Estimates for ideal, clean interfaces

At the estimated r²SCAN+rVV10 level, I4/mmm Y2BiO2(103) on Fm-3m Au(100) shows a work of separation of 1.58 J/m2. At the estimated r²SCAN+rVV10 level, Pbam Ru5Si3(010) on P4/nmm LaCuOS(001) (remark: this method failed a lab check: work of separation) shows a work of separation of 2.68 J/m2. According to estimated r²SCAN+rVV10, Zr(0001) bonded to SnO2(110) (remark: this method failed a lab check: a work of adhesion's change between two substrates) has a work of separation of 4.62 J/m2. According to estimated r²SCAN+rVV10, Fm-3m Co2FeAl(100) on R-3m NaRhO2(10-14) (remark: this method failed a lab check: work of separation) has a work of separation of 2.4 J/m2. According to estimated r²SCAN+rVV10, orthorhombic Nb2B3(010)/trigonal HfSe2(0001) (remark: this method failed a lab check: work of separation) has a work of separation of 1.6 J/m2. At the estimated r²SCAN+rVV10 level, hexagonal TiB2(10-11)/tetragonal KInTe2(110) (remark: this method failed a lab check: work of separation) shows a work of separation of 1.15 J/m2. At the estimated r²SCAN+rVV10 level, MAX-phase Zr2InN(0001)/α-Ga(111) shows a work of separation of 3.5 J/m2. According to estimated r²SCAN+rVV10, tetragonal TeO2(101)/rhombohedral ZnGeO3(0001) has a work of separation of 0.93 J/m2. At the estimated r²SCAN+rVV10 level, Fm-3m KF(100) on F-43m AlSb(100) shows a work of separation of 0.51 J/m2. At the estimated r²SCAN+rVV10 level, cubic CoSi2(110)/HfO2(010) [Pbca] (remark: this method failed a lab check: work of separation) shows a work of separation of 1.83 J/m2. According to estimated r²SCAN+rVV10, P4/mbm Nb3Si2(100) on P63/mmc LaSeF(0001) (remark: this method failed a lab check: work of separation) has a work of separation of 1.35 J/m2. According to estimated r²SCAN+rVV10, trigonal Sb2Te(0001)/α-Ta(110) has a work of separation of 2.46 J/m2. At the estimated r²SCAN+rVV10 level, R-3m RbHoS2(10-14) on P3121 AlPO4(10-10) shows a work of separation of 0.58 J/m2. According to estimated r²SCAN+rVV10, tetragonal Ca4As2O(001)/cubic ScPtSb(110) has a work of separation of 1 J/m2. At the estimated r²SCAN+rVV10 level, tetragonal NbPd3(001)/orthorhombic Bi2TeO5(100) (remark: this method failed a lab check: work of separation) shows a work of separation of 2.38 J/m2. According to estimated r²SCAN+rVV10, rock-salt KF(100)/loellingite FeAs2(101) has a work of separation of 0.3 J/m2. According to estimated r²SCAN+rVV10, orthorhombic TaNi3(010)/rhombohedral CsICl2(12-32) (remark: this method failed a lab check: work of separation) has a work of separation of 1.97 J/m2. According to estimated r²SCAN+rVV10, orthorhombic TiGe2(001)/hexagonal Ti2AlC(0001) has a work of separation of 4.11 J/m2. According to estimated r²SCAN+rVV10, Cmcm NiB(110) on P63mc ZnS(10-10) (remark: this method failed a lab check: work of separation) has a work of separation of 1.43 J/m2. According to estimated r²SCAN+rVV10, tetragonal Sn(101)/hexagonal Ru(10-11) has a work of separation of 3.56 J/m2. According to estimated r²SCAN+rVV10, α-Ta(100)/orthorhombic PtSi(101) has a work of separation of 4.18 J/m2. At the estimated r²SCAN+rVV10 level, R-3 NiTiO3(0001) on P-3m1 MgI2(0001) shows a work of separation of 0.37 J/m2. According to estimated r²SCAN+rVV10, cubic YH2(111)/rhombohedral RbSmS2(0001) (remark: this method failed a lab check: work of separation) has a work of separation of 0.14 J/m2. According to estimated r²SCAN+rVV10, α-Pt2Si(112)/rhombohedral MoS2(0001) (remark: this method failed a lab check: work of separation) has a work of separation of 0.68 J/m2. At the estimated r²SCAN+rVV10 level, orthorhombic NiGe(001)/TiSi2(021) [Cmcm] shows a work of separation of 2.7 J/m2. According to estimated r²SCAN+rVV10, tetragonal YSi2(001)/cubic Li3Sb(111) (remark: this method failed a lab check: work of separation) has a work of separation of 1 J/m2. According to estimated r²SCAN+rVV10, tetragonal FePt(101)/cubic RbF(100) (remark: this method failed a lab check: work of separation) has a work of separation of 0.39 J/m2. According to estimated r²SCAN+rVV10, Rh(001) bonded to NiSi(111) (remark: this method has passed no lab check, and failed one on pairs that react) has a work of separation of 4.57 J/m2. According to estimated r²SCAN+rVV10, F-43m InSb(111)A on Fm-3m Li2Te(111) has a work of separation of 0.55 J/m2. According to estimated r²SCAN+rVV10, orthorhombic Ni3B(010)/hexagonal Cd(10-10) has a work of separation of 3.05 J/m2. At the estimated r²SCAN+rVV10 level, hexagonal MoC(10-10)/orthorhombic MoO3(100) (remark: this method failed a lab check: work of separation) shows a work of separation of 0.67 J/m2. According to estimated r²SCAN+rVV10, P-6m2 ZrTe(10-10) on Fm-3m HoTe(100) has a work of separation of 0.67 J/m2.